Estimated by a model fitted to DFT

We ran estimated r²SCAN+rVV10 on CaMg2Sb2(0001)/CdCl2(0001) and found that its separation work is 0.3 J/m^2.

When RbAlF4(001)/TaON(100) is calculated with estimated r²SCAN+rVV10, the separation work is 0.3 J/m^2.